The following values are all machine-learning estimates of the named functional's results, rather than calculations or measurements. Some random noise has been added.

For the interface between Cr(110) and TaN-terminated ε-TaN-type TaN(112̄1) containing F at an areal density of 2.9 nm^-2 (remark: this method has passed no lab check, and failed one on pairs that react), we find the ML-r2SCAN+rVV10 relaxed separation work (lower of the values for leaving the impurity on the film or on the substrate) to be 2.37 J/m2.
If ML-r2SCAN meta-GGA is used for a film of Pt(111) on CaF₂(111) with 13.5 atoms of C per square nanometre at the interface (remark: not checked against measurements), the resulting work of adhesion (energy per area to part the interface into relaxed surfaces, leaving the impurity where the energy is lower) is about 0.12 J/m2.
System: W₂C(101) coated with Au(001), with an amount of Si equivalent to 2/3 ML at the boundary (remark: not checked against measurements); functional: ML-r2SCAN meta-GGA; film-substrate work of separation (including relaxation, with the impurity remaining on the surface where it is more stable): 1.7 J/m2.
The ML-r2SCAN+rVV10 data give the relaxed adhesion energy (work per area to split the interface, minimized over which surface keeps the impurity) for the Pt(111)/corundum-type Al₂O₃(112̄0) interface with Cl at a dose of 8.4e14 cm^-2 (remark: this method failed a lab check: a work of adhesion's change between two substrates) as 0.48 J/m2.
In this work, the relaxed work of separation for an overlayer of TiN(001) on NiSi₂(110) with N at a coverage of 1/2 ML at the buried interface (remark: this method has passed no lab check, and failed one on pairs that react) at the ML-r2SCAN+rVV10 level is 0.53 J/m2.
Turning to the Rh(001)/baddeleyite-type HfO₂(1̄11) stack with an amount of B equivalent to 1/4 ML between the layers (remark: this method failed a lab check: a work of adhesion's change between two substrates), the ML-r2SCAN+rVV10 impurity-modified work of separation amounts to 1.6 J/m2.
With exchange and correlation described by ML-r2SCAN meta-GGA, the separation energy per unit area (after relaxation, impurity kept on the side that minimizes the energy) for Mg(0001) on TiB(210) with an amount of B equivalent to 0.56 ML between them (remark: not checked against measurements) is 2.4 J/m2.
The ML-r2SCAN meta-GGA number for the relaxed separation work (lower of the values for leaving the impurity on the film or on the substrate) of Al(111)/C49-type TiSi₂(010) with 1.0e15 Si atoms per square centimetre between film and substrate (remark: not checked against measurements) is 1.4 J/m2.
According to ML-r2SCAN+rVV10, the impurity-modified work of separation for the Ag(111)/C49-type TiSi₂(111) boundary decorated with N at 0.50 monolayer coverage (remark: this method has passed no lab check, and failed one on pairs that react) equals 1.2 J/m2.
Modelling the RuAl(110)/YOF(0001) stack with O at 1/3 monolayer coverage between the layers (remark: this method failed a lab check: a work of adhesion's change between two substrates) with ML-r2SCAN+rVV10, one finds that the relaxed interfacial work of separation is 0.57 J/m2.
